# Learned estimates of DFT results for real and hypothetical materials

Ba3Ni2O5 in No. 71 was studied in ML-r2SCAN+U, where its G equals 47.2 GPa.

a-Si–Ta–O–N (26.9 at.% Si, 7.6 at.% Ta, 51.1 at.% O and 14.4 at.% N) was studied in ML-r²SCAN (remark: a learned potential made the glass), where its formation energy E_f equals -2.41 eV atom⁻¹.

Hf6Bi3As4Pd3 in No. 99 was studied in ML-r²SCAN, where its plasma energy equals 3.51 eV.

Within ML-HSE06 + spin-orbit coupling, a Ge/Sn1−xGex (x = 0.5) heterostructure grown on Ge(001) (remark: this method failed a lab check) is found to have a CBO (Sn0.5Ge0.5 relative to Ge) of -0.17 eV.

Within ML-r²SCAN, the (061) surface of Ca3MgS4 in No. 65 is found to have an ionization potential of 5.16 eV.

The Cl_{O} defect in Ca2Sc2O5 in No. 46 was studied in ML-r2SCAN with HSE06 band edges (remark: further charges may be stable), where its (0/-1) acceptor level above the valence band equals 4.51 eV.

The (001) surface of Na4MoCo3Ge4 in P-4m2 was studied in ML-r²SCAN, where its r2SCAN Ead(CO) equals -0.61 eV.

The (010) surface of MnTiN2 in Pna21 was studied in ML-r²SCAN, where its surface formation energy equals 1.73 J/m².

Within ML-r2SCAN+rVV10 with HSE06 band edges, the SrP(10-10)/LiC(112) heterojunction is found to have a VBO (SrP relative to LiC) of 3.41 eV.

Within an ML model of a dielectric-dependent hybrid + spin-orbit coupling, a β-AlxIn1−xGaO3 (x = 0.75)/β-Al1.25In0.25Ga0.5O3 heterostructure grown on β-Al0.5In0.25Ga1.25O3(010) (remark: this method failed a lab check) is found to have a VBO (β-Al0.75In0.25GaO3 relative to β-Al1.25In0.25Ga0.5O3) of 0.16 eV.

YSe(100) on a Bi2In4S9(001) substrate was studied in ML-r2SCAN+rVV10 with HSE06 band edges (remark: this method failed a lab check), where its φBn equals 0.14 eV.

Within ML-r²SCAN, the neutral V_{Rh} defect in TmRh2Te2 in No. 14 (in the rhodium-rich limit) is found to have an E_form of 0.43 eV.